Estimated by a model fitted to DFT

the HoS(100) (Fm-3m)/WN(10-12) (P-6m2) interface was studied in ML-r2SCAN+rVV10, where its interfacial work of separation equals 2.59 J m-2.

Within ML-r2SCAN+rVV10, the Ga2AsP(100) (P-4m2) [zincblende (110)]/NdGaO3(100) (Pnma) interface is found to have an interfacial work of separation of 1.51 J m-2.

the B6P(10-11) (R-3m)/Rh2S3(010) (Pbcn) interface was studied in ML-r2SCAN+rVV10, where its interfacial work of separation equals 3.02 J m-2.

Within ML-r2SCAN+rVV10, the TbZn(111) (Pm-3m)/Cu2SnTe3(010) (Imm2) interface is found to have an interfacial work of separation of 2.47 J m-2.

Within ML-r2SCAN+rVV10, Pm-3n Mo3Si(100) on C2/c BiVO4(010) (remark: this method failed a lab check: work of separation) is found to have an interfacial work of separation of 1.92 J m-2.

Pm-3m Sr3SnO(100) on P63/mmc Ru(10-11) was studied in ML-r2SCAN+rVV10, where its interfacial work of separation equals 2.42 J m-2.

the ScB2(10-11) (P6/mmm)/Sc2O2S(0001) (P63/mmc) interface was studied in ML-r2SCAN+rVV10 (remark: this method failed a lab check: work of separation), where its interfacial work of separation equals 1.18 J m-2.

the LiF(100) (Fm-3m)/CuAlTe2(001) (I-42d) interface was studied in ML-r2SCAN+rVV10, where its interfacial work of separation equals 0.1 J m-2.

Within ML-r2SCAN+rVV10, I4/mmm NbGa3(001) on Fm-3m Rh(111) is found to have an interfacial work of separation of 4.44 J m-2.

the In(101) (I4/mmm)/PtTe(0001) (R-3m) interface was studied in ML-r2SCAN+rVV10, where its interfacial work of separation equals 0.76 J m-2.

the Hf5Si3(10-10) (P63/mcm)/VNi3(101) (I4/mmm) interface was studied in ML-r2SCAN+rVV10, where its interfacial work of separation equals 5.17 J m-2.

the NiTe2(0001) (P-3m1)/ScSi(010) (Cmcm) interface was studied in ML-r2SCAN+rVV10, where its interfacial work of separation equals 1.47 J m-2.